Surrogate-model predictions

crystal; method; remark; ideal work of separation [J m-2]
hexagonal VP (10-10) grown on cubic CuI (110); ML-r2SCAN+rVV10; this method failed a lab check: work of separation; 0.95
tetragonal Co2B (110) grown on orthorhombic RbO (011); ML-r2SCAN+rVV10; this method failed a lab check: work of separation; 0.53
Ir(111) on Re-ended ReB2(0001) (rhenium diboride structure); ML-r2SCAN+rVV10; this method has passed no lab check, and failed one on pairs that react; 5.6
rhombohedral MgAl2Se4 (0001) grown on cubic AlP (111)A; ML-r2SCAN+rVV10; -; 0.32
tetragonal Sr3Ti2O7 (001) grown on orthorhombic CaZrO3 (010); ML-r2SCAN+rVV10; -; 2.63
I4/mcm CuAl2(211) on P4/mmm TiAl(101); ML-r2SCAN+rVV10; -; 3.1
rhombohedral B6As (0001) grown on cubic HfO2 (111); ML-r2SCAN+rVV10; -; 2.23
tetragonal Zr5Te4 (110) grown on cubic SrHg (100); ML-r2SCAN+rVV10; -; 1.05
hexagonal Pt2Ge (10-11) grown on cubic YPt3 (110); ML-r2SCAN+rVV10; -; 3.47
orthorhombic Zn2SnO4 (101) [spinel (111)] grown on orthorhombic AlGaN2 (010) [wurtzite (10-10)]; ML-r2SCAN+rVV10; -; 2.17
α-W (100) grown on cubic TiIr3 (111); ML-r2SCAN+rVV10; -; 5.59
Fm-3m Ni(100) on Fm-3m Cs2SnCl6(111); ML-r2SCAN+rVV10; this method failed a lab check: work of separation; 1.21
Pmmn Ag3Sn(100) on I4/mmm Pt2Si(112); ML-r2SCAN+rVV10; -; 2.27
interface between Ce (001) and ZrSi (111); ML-r2SCAN+rVV10; this method has passed no lab check, and failed one on pairs that react; 2.66
orthorhombic TiP2S6 (100) grown on orthorhombic Ge2ON2 (110); ML-r2SCAN+rVV10; -; 0.43
R-3c TeO3(01-12) on C2/c Nb2O5(111); ML-r2SCAN+rVV10; -; 1.16
CaF2-type NiSi2 (110) grown on cubic Si (110); ML-r2SCAN+rVV10; this method failed a lab check: work of separation; 2.52
I4/mcm CuAl2(110) on R-3m TlBiS2(0001); ML-r2SCAN+rVV10; this method failed a lab check: work of separation; 0.5
Pnnm InS(010) on Pm-3m SrTiO3(110); ML-r2SCAN+rVV10; -; 0.82
monoclinic TiO (20-1) grown on face-centered cubic Pb (111); ML-r2SCAN+rVV10; -; 1.33
cubic V3Sb (110) grown on body-centered cubic Nb (100); ML-r2SCAN+rVV10; -; 4.9
rutile-type IrO2 (110) grown on orthorhombic Ru5Si3 (010); ML-r2SCAN+rVV10; -; 3.2
TiO2 (112) [I4_1/amd] grown on cubic CaO (100); ML-r2SCAN+rVV10; -; 0.6
P63/mmc BN(0001) on F-43m GaSb(111)A; ML-r2SCAN+rVV10; -; 0.29
α-Al (100) grown on tetragonal LiOH (001); ML-r2SCAN+rVV10; this method failed a lab check: work of separation; 0.21
anti-ThCr2Si2-type Gd2BiO2 (103) grown on CuAu-type NbIr (101); ML-r2SCAN+rVV10; -; 2.31
interface between Y (0001) and Mo-terminated Mo3Si (001); ML-r2SCAN+rVV10; this method has passed no lab check, and failed one on pairs that react; 3.14
tetragonal Nb5Si3 (100) grown on tetragonal AcOBr (001); ML-r2SCAN+rVV10; this method failed a lab check: work of separation; 0.42
Fd-3m HfMo2(110) on Fm-3m Pt(111); ML-r2SCAN+rVV10; -; 5.9
cubic LuMg (110) grown on hexagonal TaB2 (10-11); ML-r2SCAN+rVV10; -; 2.96
Fm-3m Co2FeGa(100) on P63/m PrBr3(10-11); ML-r2SCAN+rVV10; this method failed a lab check: work of separation; 0.79
cubic LaCd (110) grown on tetragonal Ta3B2 (110); ML-r2SCAN+rVV10; -; 2.95